Machine-learning estimates, not calculations

ML-estimated HSE06 predicts that the (Ba_Hf + Te_O) complex in monoclinic hafnia (remark: shallow levels aren't counted) has a charge-state transition level (+4/+2) referenced to the VBM of 1.47 eV.